{"compound": "interface of In0.5625Al0.4375As0.875Sb0.125 with indium arsenide, (001) orientation, at the in-plane lattice constant of GaSb", "method": "ML-HSE06 + spin-orbit coupling", "remark": "this method failed a lab check", "hole barrier from the first layer into the second [eV]": 0.01}
{"compound": "interface of ZnS0.25Se0.5Te0.25 with In0.0625Ga0.9375As0.8125P0.1875, (110) orientation, at the in-plane lattice constant of MgS0.875Se0.125", "method": "ML-HSE06 + spin-orbit coupling", "remark": "this method failed a lab check", "hole barrier from the first layer into the second [eV]": -0.61}
{"compound": "Al0.875Ga0.125N/In0.25Al0.4375Ga0.3125N on AlN(0001)", "method": "ML-HSE06 + spin-orbit coupling", "remark": "this method failed a lab check", "hole barrier from the first layer into the second [eV]": -0.84}
{"compound": "interface of In0.125Ga0.875As0.1875P0.8125 with germanium, (110) orientation, at the in-plane lattice constant of GaP0.6875Sb0.3125", "method": "ML-HSE06 + spin-orbit coupling", "remark": "this method failed a lab check", "hole barrier from the first layer into the second [eV]": -0.88}
{"compound": "interface of In0.5Al0.5As with Al0.75Ga0.25As0.3125Sb0.6875, (001) orientation, at the in-plane lattice constant of InP", "method": "ML-HSE06 + spin-orbit coupling", "remark": "this method failed a lab check", "hole barrier from the first layer into the second [eV]": -0.59}
{"compound": "interface of Al0.125Ga0.875As0.0625P0.9375 with gallium phosphide, (001) orientation, at the in-plane lattice constant of Al0.6875Ga0.3125P", "method": "ML-HSE06 + spin-orbit coupling", "remark": "this method failed a lab check", "hole barrier from the first layer into the second [eV]": -0.04}
{"compound": "InSb/Al0.625Ga0.375As0.125Sb0.875 on In0.3125Ga0.6875As(110)", "method": "ML-HSE06 + spin-orbit coupling", "remark": "this method failed a lab check", "hole barrier from the first layer into the second [eV]": 0.73}
{"compound": "interface of gallium antimonide with Zn0.75Mg0.25Se, (001) orientation, at the in-plane lattice constant of GaAs", "method": "ML-HSE06 + spin-orbit coupling", "remark": "this method failed a lab check", "hole barrier from the first layer into the second [eV]": 2.19}
{"compound": "interface of In0.25Ga0.75As0.6875Sb0.3125 with gallium arsenide, (001) orientation, at the in-plane lattice constant of InP", "method": "ML-HSE06 + spin-orbit coupling", "remark": "this method failed a lab check", "hole barrier from the first layer into the second [eV]": 0.15}
{"compound": "interface of Zn0.6875Mg0.3125S0.625Te0.375 with In0.6875Al0.3125P, (110) orientation, at the in-plane lattice constant of InP", "method": "ML-HSE06 + spin-orbit coupling", "remark": "this method failed a lab check", "hole barrier from the first layer into the second [eV]": -0.11}
{"compound": "interface of GaAs0.625P0.375 with aluminum phosphide, (110) orientation, at the in-plane lattice constant of GaAs", "method": "ML-HSE06 + spin-orbit coupling", "remark": "this method failed a lab check", "hole barrier from the first layer into the second [eV]": 0.82}
{"compound": "interface of Si0.75Ge0.125Sn0.125 with Si0.8125Ge0.125Sn0.0625, (001) orientation, at the in-plane lattice constant of Si", "method": "ML-HSE06 + spin-orbit coupling", "remark": "this method failed a lab check", "hole barrier from the first layer into the second [eV]": 0.22}